Sb4O2S3 (P-1, triclinic), (010) slab
functional: ML-r²SCAN
ionization potential (IP): 5.2 eV

KWN3 (potassium tungsten nitride) (Pn-3, cubic), (111) slab
functional: ML-r²SCAN
ionization potential (IP): 4.0 eV

RbPrTe4 (rubidium praseodymium telluride) (P4/nbm, tetragonal), (001) slab
functional: ML-r²SCAN
remark: 4f levels left out
ionization potential (IP): 1.4 eV

MnTeO3 (Pnma, orthorhombic), (010) slab
functional: ML-r2SCAN+U
ionization potential (IP): 5.5 eV

CaHfS3 (calcium hafnium sulfide) (Cmcm, orthorhombic), (130) slab
functional: ML-r²SCAN
ionization potential (IP): 5.3 eV

NaLa2Mg2AsS4 (C2/m), (11-1) surface
functional: ML-r²SCAN
ionization potential (IP): 4.5 eV

Ga2GeS4 (R-3m), (0001) surface
functional: ML-r2SCAN+rVV10
ionization potential (IP): 5.5 eV

BeGaSiN3 (Cc), (110) surface
functional: ML-r²SCAN
ionization potential (IP): 6.1 eV

AlAsO4 (P-421m, tetragonal), (100) slab
functional: ML-r²SCAN
ionization potential (IP): 8.4 eV

Ca7Mg16GeSb16 (C2/m, monoclinic), (001) slab
functional: ML-r²SCAN
ionization potential (IP): 4.1 eV

Mg3Fe2O5 (Immm), (001) surface
functional: ML-r²SCAN
ionization potential (IP): 2.7 eV

Y2GeAt2 (R-3m, rhombohedral), (11-23) slab
functional: ML-r2SCAN+rVV10
ionization potential (IP): 4.3 eV